{"formula": "BaZnSiPt3", "sg": "Fm-3m", "case": "(111) surface", "xc": "ML-r²SCAN", "vacuum work function [eV]": 2.93}